HfGe5O12 (Cmmm) / ML-HSE06 hybrid DFT / predicted band gap: 3.91 eV
tetragonal HgPbI₂Br₂ (I-42m) / ML-HSE06 hybrid DFT / predicted band gap: 2.92 eV
rhombohedral PuNp₃Bi₆Sb₂O₂₄ (R-3) / ML-HSE06 hybrid DFT / predicted band gap: 2.49 eV
monoclinic YSr₄O(GaO₃)₃ (Cm) / ML-HSE06 hybrid DFT / predicted band gap: 4.84 eV
trigonal Na₈MgMn₂O₃F₈ (P3m1) / ML-HSE06 hybrid DFT / predicted band gap: 2.89 eV
triclinic C₂H₁₈F₆N₈O₂Si (P-1) / ML-HSE06 hybrid DFT / predicted band gap: 6.74 eV
trigonal Pr₂MgNi₃RuO₁₂ (P3m1) / ML-HSE06 hybrid DFT (remark: 4f levels left out) / predicted band gap: 1.19 eV
orthorhombic BaLa₂GeN₄ (Cmcm) / ML-HSE06 hybrid DFT / predicted band gap: 1.62 eV
trigonal K₂RuF₆ (P-3m1) / ML-evGW0 / predicted band gap: 4.24 eV
monoclinic RaW₃O₁₀ (P2₁/c) / ML-HSE06 hybrid DFT / predicted band gap: 4.14 eV
monoclinic Tl₃In₂PaS₆ (C2/m) / ML-HSE06 hybrid DFT / predicted band gap: 1.45 eV
tetragonal RaLaMn₂O₆ (P4/mmm) / ML-HSE06 hybrid DFT / predicted band gap: 0.00 eV